Note: every value here is a machine-learned estimate of the named method's result; none was calculated or measured. Some random noise has been added.

Modelling substitutional Nb on the Ge site paired with the Au-on-Ge substitution at nearest-neighbour distance in Ge (remark: all defects neutral) with ML-predicted HSE06, one finds that the binding energy is 1.36 eV.
What does ML-predicted r2SCAN give for the work of separation (relaxed separated slabs minus the joined interface, per unit area, with the impurity on its preferred side) of LaAlO3(10-14) (rhombohedral perovskite structure) covered first with H impurities at 8.6e14 cm⁻² and then with Mo(110) (remark: not checked against measurements)? 1.2 J/m².
Applied to the W interstitial next to Mg at a site normally held by Al in Al2O3 (C2/m), ML-predicted HSE06 gives the neutral binding energy (referenced to the two isolated neutral defects, positive if pairing is favoured) as 6.1 eV.
The ML-predicted r2SCAN bulk-to-interface transfer energy (dopant energy at the best interface site minus that in the semiconductor) for an extra C atom between lattice sites placed at the RhBi (relaxed from COD 9008914)-on-Si(001) interface (remark: an idealized interface) is -2.11 eV.
Property: defect-pair binding energy; system: LaAlO3 containing the Se_O substitutional defect and the Ta interstitial as nearest neighbours (remark: all defects neutral); ML-predicted HSE06 value: about 0.90 eV.
We report the ML-predicted HSE06 pair binding strength (energy by which the neutral pair lies below its separate neutral constituents) for ZnSe with Te at a site normally held by Se sitting right next to a single La atom replacing Zn as 0.6 eV.
Checked the ML-predicted HSE06 defect-pair binding energy for Au at an interstitial site directly beside the Zr_i defect in InGaZnO4 (P2/m) (remark: all defects neutral) and got 1.46 eV.
Note on an extra Cl atom between lattice sites at the interface that Si(001) forms with BaGe (remark: an idealized interface): interface segregation energy (referenced to the dopant inside the semiconductor, negative if the best interface site attracts it) with ML-predicted r2SCAN is about -6.61 eV.
As for the Cu(001)/V-ended 211 MAX-type V2AlC(0001) junction incorporating 3.0 atoms of Cr per square nanometre (remark: this method has passed no lab check, and failed one on pairs that react), the work of separation after relaxation with ML-predicted r2SCAN+rVV10 comes out at 4.11 J/m².
We consider the Ag(111)/N-ended ε-Fe2N-type Ta2N(-12-11) interface with an amount of Cr equivalent to 0.60 ML (remark: not checked against measurements), for which the ML-predicted r2SCAN relaxed separation work (lower of the values for leaving the impurity on the film or on the substrate) is about 2.23 J/m2.
The ML-predicted HSE06 number for the incremental interstitial binding energy of Hf at an interstitial site added to a dopant-vacancy complex of composition P2V in silicon (remark: all defects neutral) is 3.1 eV.
The ML-predicted HSE06 complex binding energy (sum of the two neutral formation energies minus that of the neutral pair) for the Cl_S substitutional defect and the Co interstitial side by side in bulk 2H-WS2 is about 0.1 eV.
According to ML-predicted HSE06, the defect-pair binding energy (all species neutral, positive for attraction) for a pair of adjacent defects in ZnSe comprising a vacancy on the Zn sublattice and a single Ca atom replacing Zn equals 0.8 eV.
The short answer is that the ML-predicted HSE06 pair stabilization energy (energy saved by combining two neutral defects into a neutral complex) for zinc-blende ZnSe containing the O_Se substitutional defect and an extra H atom between lattice sites as nearest neighbours is 2.1 eV.
The complex binding energy (sum of the two neutral formation energies minus that of the neutral pair) that ML-predicted HSE06 assigns to the nearest-neighbour configuration of a single Co interstitial and Cr at an interstitial site in GaSb (F-43m) is about 2.19 eV.
[ML-predicted r2SCAN] The relaxed work of separation for Sn(100) in contact with rock salt-type KCl(001) across an interface containing 3.4 atoms/nm² of P (remark: not checked against measurements) is about 0.1 J/m2.
The entry for a substitutional In atom at the interface of Si(111) with an overlayer of PdH (relaxed from COD 1539199) (remark: an idealized interface) records the ML-predicted r2SCAN interfacial segregation energy (energy at the preferred interface site, taking the semiconductor interior as zero) as -1.9 eV.
Our ML-predicted HSE06 estimate of the defect-defect binding energy for a pair of adjacent defects in monoclinic ZrO2 comprising interstitial Mo and the Si-on-O substitution (remark: all defects neutral) is 2.5 eV.
